# Properties predicted by machine learning for possibly hypothetical materials

Formula, Space group, Theory, Remark, Result
hafnium zirconium niobium carbide (HfZr6Nb8C10), Cmmm, ML-r²SCAN, -, incompressibility 212 GPa
amorphous Sb22Si20Te58, -, ML-r²SCAN+D3, a learned potential made the glass, ΔE_form 0.0 eV atom⁻¹
intermetallic Mg6Ga5Bi(010) slab, Cmmm, ML-GGA-PBEsol, -, electron work function 3.9 eV
amorphous As32Sb21Si15S32, -, ML-r²SCAN, a learned potential made the glass, static dielectric constant 14